| crystal | symmetry | case | method | remark | result |
|---|---|---|---|---|---|
| amorphous SiO2/HfO2 with an oxide layer of 75% P and 25% Eu | - | - | ML-r²SCAN | a learned potential made the glass; this method failed a lab check; the HfO2 is largely crystalline | ΔVt -0.468 V |
| amorphous Mg43Si36Sc21 oxide | - | - | ML-r²SCAN | a learned potential made the glass | formation energy per atom -3.10 eV/atom |
| tetragonal Ba4Ir2PtAuN2 | P4/mmm | - | ML-r²SCAN+rVV10 | - | estimated band gap Eg 0.00 eV |
| orthorhombic P | Cmce | dilute solid solution of aluminum | ML-r²SCAN+rVV10 | - | solution energy relative to the elemental solute 0.40 eV |
| tetragonal LaCoSi | P4/nmm | - | ML-r²SCAN+rVV10 | - | estimated band gap Eg 0.00 eV |
| monoclinic Hf15Mg4Zn5Pd2 | C2/c | - | ML-r²SCAN | - | K0 104 GPa |
| Tl(0001) on a GaN(10−10) (wurtzite structure) substrate | - | - | ML-r²SCAN+rVV10 | this method failed a lab check | work of separation 0.95 J m-2 |
| amorphous Ge29Bi28Se43 | - | - | ML-r²SCAN+rVV10 | a learned potential made the glass | mass density 5.80 g/cm^3 |
| BP(110)/Ca3PN(110) junction | - | - | ML-r²SCAN+rVV10 with HSE06 band edges | - | valence band offset (BP relative to Ca3PN) -1.21 eV |
| tetragonal GaAlSb2 | P-4m2 | neutral Sb monovacancy (VSb), Sb-rich growth conditions | ML-r²SCAN+rVV10 | - | formation energy 3.62 eV |
| cubic Ir4AuSb12 | Im-3 | - | ML-r²SCAN | - | estimated band gap Eg 0.00 eV |
| hexagonal ErHgGa | P63mc | (10-10) face | ML-r²SCAN | - | work function Φ 3.77 eV |
| Ta5Ge3(110)/PtSn(10-10) interface | - | - | ML-r²SCAN+rVV10 | this method failed a lab check | work of separation 2.91 J m-2 |
| monoclinic La6ScZn2 | C2/m | - | ML-r²SCAN | - | plasma energy ħω_p 2.62 eV |
| cubic CaAl2O4 | Fd-3m | diffusion of interstitial Ca, ion charge: 2, path: the easiest | ML-r²SCAN on a learned potential's paths | - | migration barrier 0.64 eV |
| monoclinic MgPdWO4F2 | P2/c | - | ML-r²SCANh | - | high-frequency dielectric constant 3.74 |
| Ta(110)–ML SnS2 interface | - | - | ML-r²SCAN+rVV10 | - | energy per unit area to separate the interface into unrelaxed slabs 8.39 J m-2 |
| orthorhombic WMoSe4 | Cmm2 | As on the W site (AsW) | ML-r²SCAN+rVV10 with HSE06 band edges | further charges may be stable | charge-state transition level (−1/0) referenced to the VBM 0.65 eV |
| trigonal CsRbNaBi | P-3m1 | - | ML-HSE06 | - | estimated band gap Eg 0.43 eV |
| P63/mmc Li3P(0001) on Pbca TiO2(010) | - | - | ML-r²SCAN+rVV10 | this method failed a lab check | work of separation 1.11 J m-2 |
| rhombohedral Na3VO3S | R3c | - | ML-DD-r²SCANH with spin-orbit coupling | - | estimated band gap Eg 5.84 eV |
| amorphous Ge0.46Mg0.41Y0.13O1.525 | - | - | ML-r²SCAN | a learned potential made the glass | formation energy per atom -2.62 eV/atom |
| Pt in Al at 550 K | - | - | ML-r²SCAN | - | ΔG_seg (bulk → GB) -0.57 eV |
| SrMn3Tl4I3Br8Cl | P-1 | - | ML-r²SCAN and r²SCAN+rVV10 | - | static relative permittivity 13.9 |